Machine-learning estimates for real and hypothetical materials.

## Tb2Ce4SiGe2 (space group I4/mmm)
ML-r2SCAN meta-GGA results
shear modulus: 33 GPa

## Zr12Au4C9Bi6 (space group C2/m)
ML-r2SCAN meta-GGA results
shear modulus: 37 GPa

## FeGeF7 (space group Imma)
ML-r2SCAN+U results
shear modulus: 27 GPa

## Sr2ZnTeS5 (space group Cmc2_1)
ML-DFT (PBEsol) results
shear modulus: 23 GPa

## CaY9Cu7AgIr2 (space group P2/c)
ML-r2SCAN meta-GGA results
shear modulus: 29 GPa

## V12Zn10As8O45 (space group P-1)
ML-r2SCAN+U results
shear modulus: 52 GPa

## Ca2MnSbO6 (space group P-1)
ML-r2SCAN+U results
shear modulus: 78 GPa

## Fe3CoGe6As2 (space group Cm)
ML-r2SCAN meta-GGA results
shear modulus: 77 GPa

## Ga8Co3PRh3 (space group Cmmm)
ML-r2SCAN meta-GGA results
shear modulus: 63 GPa

## thallium bismuth scandium sulfide (Tl2BiScS4) (space group R-3m)
ML-r2SCAN meta-GGA results
shear modulus: 25 GPa

## Pt-Au-In compound Pt2AuIn (space group P4/mmm)
ML-r2SCAN meta-GGA results
shear modulus: 55 GPa

## actinium gallium telluride (Ac2Ga2Te) (space group R-3m)
ML-r2SCAN meta-GGA results
shear modulus: 40 GPa

## vanadium cobalt boride (VCoB) (space group Pnma)
ML-r2SCAN meta-GGA results
shear modulus: 172 GPa

## LaSmSnPdO7 (space group Fd-3m)
ML-r2SCAN+U results
shear modulus: 86 GPa

## Cd8CrTi7N16 (space group P1)
ML-r2SCAN meta-GGA results
shear modulus: 46 GPa

## Y3Mg3IrPtCu (space group C2/m)
ML-r2SCAN meta-GGA results
shear modulus: 27 GPa